Machine-learning estimates, not calculations

According to ML-estimated HSE06, substitutional Mg on the C sublattice next to a K interstitial in β-SiC has an energy released by the reaction Mg_C(+2) + K_i(+1) → Mg_C–K_i(+3) of -0.19 eV.

At the ML-predicted HSE06 level, Te on Ge's site next to interstitial Li in diamond-cubic Ge shows a complex binding energy, Te_Ge(+2) + Li_i(+1) + 2 e⁻ → Te_Ge–Li_i(+1) of 0.06 eV.

According to surrogate HSE06, the La_Zn substitutional defect next to a single Cl atom replacing Se in zinc-blende ZnSe has a binding energy (positive if they attract) (between neutral defects) of 0.2 eV.

At the surrogate HSE06 level, one N atom in place of a host O atom and the O_i defect side by side in quartz (SiO2) (space group P3221) shows a binding energy, neutral complex from neutral partners of 2.02 eV.

According to estimated HSE06, the Ge_W-Zn_W pair in bulk 2H-WSe2 has a binding energy of the 0 complex of 0.28 eV.

According to ML-predicted HSE06, one Mg atom in place of a host Al atom with one S atom in place of a host O atom as its nearest neighbour in rhombohedral LaAlO3 has a binding energy (positive if they attract) (between neutral defects) of 1.12 eV.

At the ML-estimated HSE06 level, one La atom in place of a host Al atom in the first coordination shell of substitutional Na on the Al site in 2H-AlN shows an energy released by the reaction La_Al(0) + Na_Al(-2) → La_Al–Na_Al(-2) of 0.12 eV.

At the surrogate HSE06 level, P on the Sc sublattice paired with a vacancy on the Sc sublattice at nearest-neighbour distance in cubic Sc2O3 (space group Ia-3) shows a binding energy (positive if they attract) (Fermi level at the conduction band's bottom) of -1.23 eV.

According to ML-HSE06, P replacing a Zr atom paired with an O vacancy in monoclinic ZrO2 (space group P21/c) has a binding energy (positive if they attract) (P_Zr(-1) + v_O(+1) → P_Zr–v_O(0)) of 1.31 eV.

At the ML-HSE06 level, an extra S atom between lattice sites directly beside one K atom in an interstitial position in 2H-WS2 (space group P63/mmc) shows a stabilization energy of the pair in K_i(+1) + S_i(0) → K_i–S_i(+1) of 0.22 eV.

According to estimated HSE06, the P_La-Sb_La complex in A-type La2O3 has a pair binding energy (P_La(0) + Sb_La(-2) → P_La–Sb_La(-2)) of 1 eV.

According to estimated HSE06, substitutional I on the As sublattice paired with substitutional Na on the B sublattice in zinc-blende BAs has a binding energy (positive if they attract) (I_As(+2) + Na_B(-1) → I_As–Na_B(+1)) of 1.8 eV.